Estimated by a model fitted to DFT

crystal; functional; remark; work of separation [J m-2]
cubic YMg(100)/cubic HfW2(111) interface; ML-estimated r²SCAN+rVV10; -; 3.38
Pm-3m VIr3(100) on Fm-3m ZrN(100); ML-estimated r²SCAN+rVV10; -; 3.57
B2 TbMg(111)/cubic BaS(100) interface; ML-estimated r²SCAN+rVV10; this method failed a lab check: work of separation; 0.92
Co(0001) on Mn5Si3-structured Ti5Si3(10−10); ML-estimated r²SCAN+rVV10; this method has passed no lab check, and failed one on pairs that react; 4.4
monoclinic CuAl(11-2)/hexagonal NbB2(10-11) interface; ML-estimated r²SCAN+rVV10; -; 2.72
monoclinic Ni3Sn4(001)/hexagonal VB2(10-12) interface; ML-estimated r²SCAN+rVV10; -; 3.26
cubic YB12(111)/bcc Li(110) interface; ML-estimated r²SCAN+rVV10; -; 3.09
1T-PdTe2(0001)/C40 TaGe2(10-11) interface; ML-estimated r²SCAN+rVV10; -; 1.39